{"compound": "calcium platinum germanide (CaPt₄Ge₁₂)", "space_group": "Im3̄", "system": "neutral Vac_{Ge}, Ge-rich", "method": "ML-r2SCAN", "E_f [eV]": 1.3}
{"compound": "CuAu-ordered copper aluminum sulfide", "system": "neutral Vac_{Cu}, Cu-rich", "method": "ML-r2SCAN", "E_f [eV]": 0.4}
{"compound": "lithium gadolinium nitride (LiGd₃N₄)", "space_group": "Pm3̄m", "system": "neutral Vac_{N}, N-rich", "method": "ML-r2SCAN", "E_f [eV]": -0.3}
{"compound": "α-gallium germanium telluride", "system": "neutral Vac_{Ga}, Ga-rich", "method": "ML-r2SCAN", "E_f [eV]": 1.8}
{"compound": "intermetallic Sc₃NiCu₂Al₃", "space_group": "P6̄2m", "system": "neutral Vac_{Ni}, Ni-rich", "method": "ML-r2SCAN", "E_f [eV]": 2.0}
{"compound": "dysprosium hafnium oxide (Dy₂Hf₂O₇)", "space_group": "P4₃2₁2", "system": "neutral Vac_{O}, O-rich", "method": "ML-r2SCAN", "E_f [eV]": 6.6}
{"compound": "Bi₆In₈S₅Se₁₅", "space_group": "P1̄", "system": "neutral Vac_{S}, S-rich", "method": "ML-r2SCAN", "E_f [eV]": 2.0}
{"compound": "Ge₉N₁₀O₃", "space_group": "P2₁/m", "system": "neutral Vac_{O}, O-rich", "method": "ML-HSE06", "E_f [eV]": 2.9}